Predictions of a model fitted to DFT.

## orthorhombic Co3Rh2Na3 (Cmcm, No. 63), (021)-oriented surface
ML-DFT-r2SCAN results
work function: 2.55 eV

## cubic PdSi15C16 (I-43m, No. 217), temperature: 300
ML-DFT-r2SCAN results
mean lattice thermal conductivity with one isotope of each element at 300 K by the Boltzmann equation in r2SCAN: 105 W/(m K)

## monoclinic Te5PIrPtAu (Cc, No. 9)
ML-r²SCAN+rVV10 results
predicted band gap: 0.00 eV

## Rh2O3(II)-type Al2O3, iron on the aluminum site
ML-DFT-HSE06 results
remark: further charges may be stable
transition level above valence band (+1/0): 1.06 eV

## α-W(110)/tetragonal CuBSe2(110) interface
ML-r²SCAN+rVV10 with HSE06 band edges results
remark: this method failed a lab check
electron barrier: 1.25 eV

## hexagonal PdV2C (P63/mmc, No. 194)
ML-DFT-r2SCAN results
predicted band gap: 0.00 eV

## monoclinic MnSb2O5 (C2/c, No. 15)
ML-r²SCAN+U results
hole mass: 6.5 m_e

## rhombohedral Zn4Ce2AsSe3S2 (R3m, No. 160)
ML-DFT-PBEsol results
shear modulus: 28.8 GPa

## Dy on 6H-SiC(0001)
ML-DFT-r2SCAN results
interface energy: 0.70 J/m²

## 1L SnS on a W(100) electrode
ML-r²SCAN+rVV10 with HSE06 band edges results
remark: this method failed a lab check
electron barrier: 0.84 eV

## double perovskite WCaSr2O6 (P21/c, No. 14), nitrogen on the tungsten site
ML-r²SCAN with HSE06 band edges results
remark: further charges may be stable
transition level above valence band (0/-1): 2.20 eV

## hexagonal Ti2SiC (P63/mmc, No. 194)
ML-r²SCAN+rVV10 results
bulk modulus: 179 GPa